Formula  Space group  Functional  Result
SrCu4Ga2  #12  ML-r²SCAN  633 nm reflectance 65.3 %
KSr3Ga2Sb2As3  P63/m  ML-r2SCAN with spin–orbit coupling  r²SCAN bandgap including SOC 0.19 eV